formula, symmetry, method, remark, predicted electronic band gap [eV]
potassium cadmium zinc fluoride (K3CdZn2F9), "P-3m1, #164", ML-HSE, -, 5.82
lithium neodymium selenide (LiNdSe2), "I-42d, #122", ML-DD-r²SCANH with spin-orbit coupling, 4f levels left out, 2.59
scandium gallium nickel oxide (ScGa3NiO7), "P-1, #2", ML-HSE, -, 3.88
neodymium magnesium phosphide (NdMg2P2), "P-3m1, #164", ML-HSE, 4f levels left out, 0.00
PbY2Te4, C2/m, ML-HSE, -, 1.54
RbNbSe2, P21/m, ML-HSE, -, 0.50
CuAc3V2O9, C2, ML-HSE, -, 1.81
Cd(OF)Cl, "R3m, #160", ML-HSE, -, 4.11
RbYbSiS4, P21, ML-HSE, -, 2.07
Cd(NH3)2F2, C2/m, ML-HSE, -, 5.35
potassium rubidium silver oxide (K6RbAg3O11), "P31m, #157", ML-HSE, -, 2.52
Ba8Ti3Nb4O24, P3m1, ML-HSE, -, 3.84
Cs2KLaCl6, P21/c, ML-HSE, -, 6.79
Fr2WS4, Pnma, ML-HSE06+D3, -, 3.03
ScNbCo2Bi2 intermetallic, "Pmn21, #31", ML-HSE, -, 1.15
BaLiCuSiS4, "I-4, #82", ML-HSE, -, 2.97
BeZn2Cu6Si3Se12, "Imm2, #44", ML-DD-RSH-CAM with spin-orbit coupling, -, 1.82
Mg5VO6, C2/m, ML-HSE, -, 3.42
NaZnPO4 (sodium zinc phosphate), "R3, #146", ML-HSE, -, 5.92
LiGaCuSn intermetallic, "F-43m, #216", ML-HSE, -, 0.00
sodium lithium aluminum selenide (Na3LiAl4Se8), "P-1, #2", ML-G0W0 with spin-orbit coupling, -, 4.42
calcium lead selenide (CaPbSe2), "P4/mmm, #123", ML-HSE, -, 0.97
VHTe2, "R3m, #160", ML-DD-r²SCANH with spin-orbit coupling, -, 1.04
copper zinc indium sulfide (CuZn2InS4), "I-42m, #121", ML-HSE06+D3, -, 2.15